Task: estimate the ML-r2SCAN+U+rVV10 result for (CH4)2MnO(P2O7) [P4bm].
Answer: maximum sphere-projected spin moment 4.3 Bohr magnetons

Q: What does ML-DFT (r2SCAN) give for Ca4Mn8RhN2O6 [I-4m2]?
A: The maximum sphere-projected spin moment is 3.6 Bohr magnetons.

Q: What does ML-r2SCAN+U give for NaCrV4O12 [P-1]?
A: The maximum sphere-projected spin moment is 2.4 Bohr magnetons.

Task: estimate the ML-DFT (r2SCAN) result for Ti3In10Fe3Si6Ag2 [P4mm].
Answer: maximum sphere-projected spin moment 1.5 Bohr magnetons

Task: estimate the ML-DFT (r2SCAN) result for Nb4Al6Co7NiN6 [R3m].
Answer: maximum sphere-projected spin moment 1.0 Bohr magnetons

Q: What does ML-DFT (r2SCAN) give for Fe5LiP [P4/mmm]?
A: The maximum sphere-projected spin moment is 2.8 Bohr magnetons.

Task: estimate the ML-r2SCAN+rVV10 result for Sc3Ni2Ga9 [Immm].
Answer: maximum sphere-projected spin moment 0.3 Bohr magnetons

Task: estimate the ML-r2SCAN+U result for BaY2MoO6 [P1].
Answer: maximum sphere-projected spin moment 1.1 Bohr magnetons

Q: What does ML-r2SCAN+U give for double perovskite Ba2MoYO6?
A: The maximum sphere-projected spin moment is 0.5 Bohr magnetons.

Task: estimate the ML-DFT (r2SCAN) result for Mg3CoMn8 [P1].
Answer: maximum sphere-projected spin moment 3.7 Bohr magnetons

Q: What does ML-DFT (r2SCAN) give for Y2CoP [Amm2]?
A: The maximum sphere-projected spin moment is 1.4 Bohr magnetons.

Q: What does ML-DFT (r2SCAN) give for Ca3Ta5Ti2B8MoN4 [P4mm]?
A: The maximum sphere-projected spin moment is 0.3 Bohr magnetons.

Q: What does ML-DFT (r2SCAN) give for Ti2GeNi2 [Cmmm]?
A: The maximum sphere-projected spin moment is 0.4 Bohr magnetons.

Task: estimate the ML-r2SCAN+U result for LiNiZr2F11 [C2/m].
Answer: maximum sphere-projected spin moment 1.8 Bohr magnetons

Task: estimate the ML-DFT (r2SCAN) result for Sr6Mn6Ge13Au9 [P-4m2].
Answer: maximum sphere-projected spin moment 4.0 Bohr magnetons

Q: What does ML-r2SCAN+rVV10 give for Ni2SeTe [P2]?
A: The maximum sphere-projected spin moment is 0.5 Bohr magnetons.

Q: What does ML-DFT (r2SCAN) give for La2NiRhSi4 [Amm2]?
A: The maximum sphere-projected spin moment is 0.3 Bohr magnetons.

Q: What does ML-DFT (r2SCAN) give for La2MnSn8 [P4/mmm]?
A: The maximum sphere-projected spin moment is 3.7 Bohr magnetons.

Task: estimate the ML-DFT (r2SCAN) result for MnRh3Zn2 [Cmmm].
Answer: maximum sphere-projected spin moment 3.7 Bohr magnetons

Task: estimate the ML-DFT (r2SCAN) result for Ta2AlSnIr12 [P4/mmm].
Answer: maximum sphere-projected spin moment 0.3 Bohr magnetons

Q: What does ML-DFT (r2SCAN) give for V2CoZn [P4/mmm]?
A: The maximum sphere-projected spin moment is 1.5 Bohr magnetons.

Task: estimate the ML-r2SCAN+U result for LiCaMnV2(PO4)3 [Cc].
Answer: maximum sphere-projected spin moment 4.2 Bohr magnetons

Task: estimate the ML-DFT (r2SCAN) result for CaYNi2Ge4 [Amm2].
Answer: maximum sphere-projected spin moment 0.3 Bohr magnetons

Q: What does ML-DFT (r2SCAN) give for Ba2MnMg3Ge4 [P-4m2]?
A: The maximum sphere-projected spin moment is 4.2 Bohr magnetons.